Approximate values from a learned model for possibly hypothetical materials.

Within ML-HSE06 hybrid DFT, amorphous 80.4TiO2-13.8SiO2-4.2Y2O3-1.6Sc2O3 (mol%) (remark: a learned potential made the glass) is found to have a predicted bandgap with tail states of 4.00 eV. amorphous S72Mg28 oxynitride with 18% N was studied in ML-r2SCAN meta-GGA (remark: a learned potential made the glass), where its predicted bandgap with tail states equals 3.47 eV. amorphous 88.3SiO2-11.7Ta2O5 (mol%) was studied in ML-HSE06 hybrid DFT (remark: a learned potential made the glass), where its predicted bandgap with tail states equals 5.49 eV. amorphous 37.9Ga2O3-23.4Al2O3-38.7SiO2 (mol%) was studied in ML-HSE06 hybrid DFT (remark: a learned potential made the glass), where its predicted bandgap with tail states equals 4.74 eV. amorphous As71La18Ti11 oxynitride with 33% N was studied in ML-HSE06 hybrid DFT (remark: a learned potential made the glass), where its predicted bandgap with tail states equals 3.15 eV. Within ML-r2SCAN meta-GGA, a-Si0.51Al0.49O1.088N0.444 (remark: a learned potential made the glass) is found to have a predicted bandgap with tail states of 3.57 eV. Within ML-HSE06 hybrid DFT, amorphous 38.5Al2O3-45.9MgO-9.6La2O3-5.9SiO2 (mol%) (remark: a learned potential made the glass) is found to have a predicted bandgap with tail states of 5.08 eV. Within ML-HSE06 hybrid DFT, a-Sb21As9S70 (remark: a learned potential made the glass) is found to have a predicted E_gap (excl. tail states) of 2.13 eV. a-Ga0.86Sc0.14O1.054N0.297 was studied in ML-r2SCAN meta-GGA (remark: a learned potential made the glass), where its predicted bandgap with tail states equals 2.63 eV. Within ML-HSE06 hybrid DFT, a-Sr0.63La0.37O0.906N0.186 (remark: a learned potential made the glass) is found to have a predicted bandgap with tail states of 2.76 eV. Within ML-r²SCAN+D3, a-Sb16Ga4S4Se76 (remark: a learned potential made the glass) is found to have a predicted E_gap (excl. tail states) of 1.14 eV. a-Si23As8Se69 was studied in ML-HSE06 hybrid DFT (remark: a learned potential made the glass), where its predicted E_gap (excl. tail states) equals 2.74 eV. Within ML-r2SCAN meta-GGA, a-Si0.94Sc0.06O1.199N0.514 (remark: a learned potential made the glass) is found to have a predicted bandgap with tail states of 3.31 eV. Within ML-HSE06 hybrid DFT, amorphous 37.4Al2O3-25.2Ta2O5-26TeO2-11.4SrO (mol%) (remark: a learned potential made the glass) is found to have a predicted bandgap with tail states of 4.55 eV. Within ML-HSE06 hybrid DFT, amorphous 39.9Al2O3-47.6SiO2-12.6TiO2 (mol%) (remark: a learned potential made the glass) is found to have a predicted bandgap with tail states of 4.53 eV. Within ML-r²SCAN+D3, a-Ge34As27S39 (remark: a learned potential made the glass) is found to have a predicted E_gap (excl. tail states) of 1.55 eV. amorphous 28.2Y2O3-24.4Al2O3-47.3SiO2 (mol%) was studied in ML-r2SCAN meta-GGA (remark: a learned potential made the glass), where its predicted bandgap with tail states equals 4.52 eV. a-Ga32Se39Te29 was studied in ML-HSE06 hybrid DFT (remark: a learned potential made the glass), where its predicted E_gap (excl. tail states) equals 1.82 eV. a-Ge12Sb7S63Se18 was studied in ML-r²SCAN+D3 (remark: a learned potential made the glass), where its predicted E_gap (excl. tail states) equals 1.94 eV. amorphous 48Sc2O3-43Al2O3-9La2O3 (mol%) was studied in ML-r2SCAN meta-GGA (remark: a learned potential made the glass), where its predicted bandgap with tail states equals 4.10 eV. amorphous 33.3La2O3-58.7SiO2-8TiO2 (mol%) was studied in ML-HSE06 hybrid DFT (remark: a learned potential made the glass), where its predicted bandgap with tail states equals 5.25 eV. Within ML-HSE06 hybrid DFT, a-Si0.57Sc0.43O1.046N0.492 (remark: a learned potential made the glass) is found to have a predicted bandgap with tail states of 4.23 eV. Within ML-r²SCAN+D3, a-Ga13Ge15Te72 (remark: a learned potential made the glass) is found to have a predicted E_gap (excl. tail states) of 0.95 eV. a-As33Te67 was studied in ML-HSE06 hybrid DFT (remark: a learned potential made the glass), where its predicted E_gap (excl. tail states) equals 1.26 eV. a-As15Sb10Se44Te31 was studied in ML-r²SCAN+D3 (remark: a learned potential made the glass), where its predicted E_gap (excl. tail states) equals 1.15 eV. Within ML-r2SCAN meta-GGA, amorphous 42.4La2O3-40SiO2-17.6Ta2O5 (mol%) (remark: a learned potential made the glass) is found to have a predicted bandgap with tail states of 4.23 eV. Within ML-r2SCAN meta-GGA, amorphous 54.5SiO2-38.5TiO2-7Al2O3 (mol%) (remark: a learned potential made the glass) is found to have a predicted bandgap with tail states of 3.15 eV. amorphous Ta58Se29La13 oxynitride with 24% N was studied in ML-r2SCAN meta-GGA (remark: a learned potential made the glass), where its predicted bandgap with tail states equals 2.57 eV. Within ML-r2SCAN meta-GGA, amorphous 55Ta2O5-45SrO (mol%) (remark: a learned potential made the glass) is found to have a predicted bandgap with tail states of 3.80 eV. amorphous Si66Ru34 oxynitride with 6% N was studied in ML-HSE06 hybrid DFT (remark: a learned potential made the glass), where its predicted bandgap with tail states equals 3.65 eV. Within ML-r²SCAN+D3, a-Ge34Sc7Te59 (remark: a learned potential made the glass) is found to have a predicted E_gap (excl. tail states) of 1.00 eV. amorphous Si52Sr32Ta16 oxide was studied in ML-r2SCAN meta-GGA (remark: a learned potential made the glass), where its predicted bandgap with tail states equals 4.13 eV.